However they are worded, all statements below give machine-learned estimates of the named method's results, not calculations or measurements. Some random noise has been added.

Method: ML-HSE06; property: complex binding energy (neutral defects, energy cost of separating the pair); structure: scandium at an interstitial site neighboring rhenium at a substitutional site in diamond cubic silicon (Fd-3m); value: about 2.11 eV.
Going by ML-HSE06, the binding energy of the complex for neutral pair from neutral constituents (positive means attraction) for interstitial Al next to interstitial F in zinc-blende SiGe (F-43m, an ordered alloy) should be 1.5 eV.
The ML-HSE06 binding energy (positive if they attract) (between neutral defects) for Br on Ge's site next to Cd on Ge's site in zinc-blende SiGe (F-43m, an ordered alloy) is 1.6 eV.
Next is the gold-bromine pair (Au_i–Br_Si) in zinc-blende SiGe (F-43m, cubic, modeled as an ordered alloy), where ML-HSE06 puts the binding energy (positive if they attract) (between neutral defects) at 2.29 eV.
At the ML-HSE06 level, the interstitial trapping energy (energy before capture minus energy after, neutral charge states throughout) for a vacancy decorated with four Sb on adjacent substitutional sites in Si-I after capturing one gold atom in an interstitial position is about 2.6 eV.
ML-HSE06 binding energy of the added interstitial for the defect in Si made by adding an extra scandium atom between lattice sites to a vacant site bordered by three Se in substitutional positions (remark: all defects neutral): 2.0 eV.
Going by ML-HSE06, the total binding energy for the vacancy-centred C2TeV cluster in Si-I (remark: all defects neutral) should be 4.19 eV.
Result for B on Ge's site next to interstitial Ag in zinc-blende SiGe (F-43m, an ordered alloy), ML-HSE06 level, pairing energy for neutral pair from neutral constituents (positive = bound): 1.0 eV.
The interstitial detachment energy (cost of moving the added interstitial far from the cluster, all species neutral) that ML-HSE06 assigns to a monovacancy with three Zn substituted in its first shell in diamond-cubic Ge (Fd-3m) with hydrogen at an interstitial site attached is about 2.2 eV.
The entry for one boron atom in an interstitial position added to a cluster of two S substituted next to a vacancy in diamond cubic silicon (Fd3̄m) records the ML-HSE06 interstitial binding energy (relative to the existing neutral cluster and a distant neutral interstitial, positive if bound) as 3.4 eV.
Note that the ML-HSE06 E$_{bind}$ for neutral defects (> 0 is attractive) for F$_{i}$–O$_{Si}$ in zinc-blende Si$_{0.5}$Ge$_{0.5}$ (F-43m, ordered arrangement of the alloy atoms) is 1.8 eV.
According to ML-HSE06, the E<sub>bind</sub> (neutral pair from neutral constituents, energy cost of separating the pair) for the La–S complex (La<sub>Si</sub>–S<sub>Si</sub>) in Si equals about 2.9 eV.
What does ML-HSE06 give for the interstitial trapping energy (energy before capture minus energy after, neutral charge states throughout) of the vacancy-centred NV cluster in diamond-cubic Ge (Fd-3m) with an interstitial chlorine atom attached? 2.8 eV.
In the ML-HSE06 description of an oxygen–ruthenium defect pair (O$_{Ge}$–Ru$_{i}$) in zinc blende SiGe (No. 216, an ordered alloy), the binding energy (positive if they attract) (between neutral defects) is 1.87 eV.
